# Machine-learning estimates (not simulated directly)

compound	functional	remark	conduction band discontinuity (insulator minus the semiconductor) [eV]
GaN covered by a-Sc0.8Zr0.2O1.37N0.15	ML-r²SCAN with hybrid band edges	a learned potential made the glass; this method failed a lab check	1.43
amorphous Hf0.6Al0.4O1.54N0.17 on GaN	ML-r²SCAN with hybrid band edges	a learned potential made the glass; this method failed a lab check	1.89
Si covered by a-Ta0.7B0.3O2.2	ML-r²SCAN with hybrid band edges	a learned potential made the glass; this method failed a lab check	0.72
amorphous Sc0.9Mg0.1O1.45 on Ge	ML-r²SCAN with hybrid band edges	a learned potential made the glass; this method failed a lab check	2.68
GaN covered by a-Hf0.8Ta0.2O1.53N0.38	ML-r²SCAN with hybrid band edges	a learned potential made the glass; this method failed a lab check	1.15
Ge covered by a-Zr0.9P0.1O2.05	ML-r²SCAN with hybrid band edges	a learned potential made the glass; this method failed a lab check	2.29
4H-SiC covered by a-Si0.6Zr0.4O1.8	ML-r²SCAN with hybrid band edges	a learned potential made the glass; this method failed a lab check	1.68
InGaAs2 covered by a-Zr0.7Si0.3O1.45N0.36	ML-r²SCAN with hybrid band edges	a learned potential made the glass; this method failed a lab check	2.35